- K2SnSe3 [P-1], neutral Se vacancy, Se-rich: ML-r²SCAN+rVV10 formation energy 1.28 eV
- Sr5CaAg6 [Immm], neutral Sr vacancy, Sr-rich: ML-DFT (r2SCAN) formation energy 1.61 eV
- hexagonal Ba3Ti3O12La2 [P-62m], neutral barium vacancy (V_Ba), barium-rich environment: ML-DFT (r2SCAN) formation energy 8.62 eV
- cubic YNiZnIn intermetallic [F-43m], neutral nickel vacancy (V_Ni), nickel-rich environment: ML-DFT (r2SCAN) formation energy 0.31 eV
- cubic radium copper vanadium oxide (Ra2CuVO6) [Fm-3m], neutral oxygen vacancy (Vac_O), oxygen-rich environment: ML-DFT (r2SCAN) formation energy 0.34 eV
- monoclinic gadolinium hafnium tantalum oxide (GdHfTaO6) [P21/c], neutral tantalum vacancy (V_Ta), tantalum-rich environment: ML-DFT (r2SCAN) formation energy 16.22 eV
- orthorhombic tungsten nitride (W22N23) [Cmmm], neutral nitrogen vacancy (V_N), nitrogen-rich environment: ML-DFT (r2SCAN) formation energy 0.84 eV
- tetragonal Pb4Ru4TiGd3O18 [I4mm], neutral oxygen vacancy (V_O), oxygen-rich environment: ML-DFT (r2SCAN) formation energy 3.10 eV
- monoclinic copper rhodium oxide (Cu8Rh8O27) [Pm], neutral oxygen vacancy (V_O), oxygen-rich environment: ML-DFT (r2SCAN) formation energy 0.72 eV
- orthorhombic ZnGeS2 [Pnma], neutral sulfur vacancy (V_S), sulfur-rich environment: ML-HSE06+D3 formation energy 2.96 eV
- hexagonal strontium zinc oxide (SrZnO3) [P63cm], neutral oxygen vacancy (V_O), oxygen-rich environment: ML-r²SCAN+U formation energy 0.11 eV
- cubic NbK6P3O [P213], neutral oxygen vacancy (V_O), oxygen-rich environment: ML-r²SCAN+rVV10 formation energy 6.04 eV
- monoclinic Ga2Ag2TeS3 [C2], neutral sulfur vacancy (V_S), sulfur-rich environment: ML-DFT (r2SCAN) formation energy 2.26 eV
- tetragonal thulium vanadium oxide (TmVO4) [I41/a], neutral oxygen vacancy (Vac_O), oxygen-rich environment: ML-DFT (r2SCAN) formation energy 4.96 eV
- cubic Sr2RhCd intermetallic [Fm-3m], neutral rhodium vacancy (V_Rh), rhodium-rich environment: ML-DFT (r2SCAN) formation energy 0.20 eV
- orthorhombic cobalt carbide (CoC) [Pnma], neutral carbon vacancy (V_C), carbon-rich environment: ML-DFT (r2SCAN) formation energy 0.18 eV